Calculated results with some random noise added

Q: What does approximate HSE06 give for N migration by the interstitial mechanism in GeO2 (P3121) (α-quartz, charge +3)?
A: The migration enthalpy (along [0 0 1]) is 0.91 eV.

Q: What does approximate HSE06 give for the +3 state of interstitial Co in ZrO2 (monoclinic, unpaired electrons: 2) (remark: If the spin changes on the way, to 4 unpaired electrons, the barrier in r2SCAN could be as low as 2.93 eV)?
A: The migration barrier (within the (1 0 0) plane) is 2.39 eV.

Task: estimate the approximate r2SCAN result for Ga(i) with charge +3 in SiC (P63mc) (4H).
Answer: migration energy (within the (0 0 1) plane) 1.8 eV

Task: estimate the approximate r2SCAN result for the 0 state of the Si interstitial in Al2O3 (C2/m) (θ-phase).
Answer: migration enthalpy (along [0 1 0]) 0.63 eV

Task: estimate the approximate HSE06 result for the S_P–V_P complex in charge state +2 in InP (F-43m) (zinc-blende) (remark: The guest and the vacancy have formal charges of one sign, so they may repel, and be kept together only by the definition).
Answer: migration enthalpy (in all three dimensions) 2.82 eV

Task: estimate the approximate r2SCAN result for Ru interstitial in the +2 charge state in YOF (R-3m) (rhombohedral) (remark: r2SCAN's barrier changed by +0.42 eV from the smaller supercell to the larger, so it may not be converged in the cell's size; In r2SCAN the search met a form with two or more host atoms on other elements' sites, 3.0 eV under the path's top; If the spin changes on the way, to 2 unpaired electrons, the barrier in r2SCAN could be as low as 4.18 eV; If the spin changes on the way, to 2 unpaired electrons, the barrier in HSE06 could be as low as 4.18 eV).
Answer: activation energy for migration (within the (0 0 1) plane) 4.73 eV